ML estimates for possibly hypothetical materials.

When Co2Cu2Re2PClO12 (C2/c, No. 15) is calculated with ML-HSE, the estimated band gap is 2.58 eV.